Rough figures, taken from calculations and perturbed at random

approximate HSE gives Au interstitial migration in GaSb (1+ charge state) a ΔEm for 3D migration of 0.43 eV.